Rough figures, taken from calculations and perturbed at random.

This section concerns a Σ9(114) grain boundary in Cu with S for its tight atom, whose average segregation energy per defect in approximate r²SCAN (Ansatz, on a learned potential's structure, coarse mesh) is about -0.4 eV.
With the approximate r²SCAN (Ansatz, on a learned potential's structure, mesh ang: 32) functional, the average segregation energy per defect for Mo Σ11(332) GB + S (interstitial, site 2) works out to -2.68 eV.
According to approximate r²SCAN, the average segregation energy per defect for a Σ3(111) grain boundary in Mo with C in hole 3, in a 2-fold cell equals about -0.80 eV.
According to approximate r²SCAN, the average segregation energy per defect for a (10-11) grain boundary in ruthenium with interstitial carbon at both site 1 and site 2 equals -0.18 eV.
Here the average segregation energy per defect for Cu Σ9(221) GB + C_i (site 1) + C_i (site 3) + O_Cu (loose site) + S_Cu (tight site) is given by approximate r²SCAN (Ansatz, on a learned potential's structure, mesh ang: 32) as about -0.51 eV.
Next is the Σ17(530) Cu GB with S_Cu at the tight site, where approximate r²SCAN (VASP, on a learned potential's structure, cutoff ev: 450, mesh ang: 45) puts the average segregation energy per defect at about -1.22 eV.
The approximate r²SCAN result for the average segregation energy per defect of a co-doped Σ3(112) W grain boundary in a 3-fold cell, with interstice 1 occupied by F, interstice 3 by P and the tight-site W atom replaced by S is about -0.29 eV.
The approximate LDA (VASP, on a learned potential's structure) average segregation energy per defect for a Σ = 7 (123) boundary in W with H inserted into interstice 1 is -1.0 eV.
Turning to a Σ5(210) grain boundary in iridium with silicon segregated to interstitial site 1, the approximate r²SCAN (Ansatz, relaxing) average segregation energy per defect amounts to about -1.78 eV.
For reference, the approximate HSE06 (Ansatz, on a learned potential's structure, mesh ang: 32) average segregation energy per defect for a Σ3(112) CSL boundary in W hosting oxygen in interstitial void no. 1 is -1.77 eV.
